Machine-learning estimates, not calculations

{"compound": "zinc-blende ZnTe", "system": "Zr_i carrying total charge +4", "method": "ML-HSE06", "kinetic barrier to long-range diffusion [eV]": 1.65}
{"compound": "Au", "space_group": "Fm-3m", "system": "F(Au) diffusing via V(Au), fcc", "method": "surrogate r2SCAN", "migration barrier [eV]": 0.39}
{"compound": "LiTaO3", "space_group": "R3c", "system": "migration of interstitial Br, rhombohedral, charge -1", "method": "surrogate r2SCAN", "diffusion barrier [eV]": 1.09}
{"compound": "Al2O3", "space_group": "R-3c", "system": "gold migration by the interstitial mechanism, corundum, charge +2", "method": "surrogate HSE06", "kinetic barrier to long-range diffusion [eV]": 1.94}
{"compound": "zinc-blende GaP", "system": "F_P with a neighbouring V_P, q = +3", "method": "ML-r2SCAN", "diffusion barrier [eV]": 2.37}
{"compound": "fcc Al", "system": "interstitial O atom", "method": "ML-r2SCAN", "kinetic barrier to long-range diffusion [eV]": 0.94}
{"compound": "La2O3", "system": "interstitial Cl atom with charge +3, hexagonal", "method": "ML-predicted r2SCAN", "hopping barrier for long-range diffusion [eV]": 1.61}
{"compound": "Cu2O", "system": "interstitial Co atoms with charge 0, cuprite", "method": "surrogate r2SCAN", "hopping barrier for long-range diffusion [eV]": 0.45}
{"compound": "SiC", "space_group": "P63mc", "system": "Ba on the Si site paired with a Si vacancy, q = +2, 4H", "method": "ML-predicted r2SCAN", "migration enthalpy [eV]": 5.15}
{"compound": "Si", "space_group": "Fd-3m", "system": "vacancy-mediated zinc diffusion, diamond-cubic, on Si's site, paired with a vacancy of Si, charge -4", "method": "surrogate r2SCAN", "long-range migration barrier [eV]": 1.82}
{"compound": "Ir", "space_group": "Fm-3m", "system": "vacancy-mediated B diffusion, fcc, on Ir's site, paired with a vacancy of Ir", "method": "ML-predicted r2SCAN", "hopping barrier for long-range diffusion [eV]": 1.6}
{"compound": "ZrO2", "space_group": "P42/nmc", "system": "Al_Zr with a neighbouring V_Zr with charge -5, tetragonal", "method": "ML-estimated r2SCAN", "diffusion barrier [eV]": 2.63}
{"compound": "β-Si3N4", "system": "Cr_int in the 0 charge state", "method": "ML-predicted HSE06", "energy barrier for diffusion (excluding formation) [eV]": 0.43}
{"compound": "GaAs", "system": "Hf interstitial with charge +1, zinc-blende", "method": "ML-predicted r2SCAN", "migration energy [eV]": 1.87}
{"compound": "CdTe", "space_group": "F-43m", "system": "S on interstitial sites in charge state 0, zinc-blende", "method": "ML-estimated r2SCAN", "rate-limiting migration barrier [eV]": 0.56}
{"compound": "WS2", "space_group": "P63/mmc", "system": "migration of interstitial Ga, bulk 2H, charge +3", "method": "ML-estimated HSE06", "kinetic barrier to long-range diffusion [eV]": 1.07}
{"compound": "BeO", "space_group": "P63mc", "system": "Ga migration by the interstitial mechanism, wurtzite, charge +3", "method": "ML-r2SCAN", "migration barrier [eV]": 1.5}
{"compound": "TaC", "system": "Mn on the C site paired with a C vacancy, rock-salt", "method": "ML-estimated r2SCAN", "migration enthalpy [eV]": 5.55}
{"compound": "SnO2", "space_group": "P42/mnm", "system": "migration of interstitial Nb, rutile, charge +5", "method": "estimated HSE06", "long-range migration barrier [eV]": 1.13}
{"compound": "In2O3", "space_group": "Ia-3", "system": "Ta on the In site paired with a In vacancy carrying total charge -1, bixbyite", "method": "ML-predicted r2SCAN", "energy barrier for diffusion (excluding formation) [eV]": 3.14}
{"compound": "litharge-type SnO", "system": "interstitial In atom with charge +1", "method": "ML-estimated HSE06", "rate-limiting migration barrier [eV]": 0.66}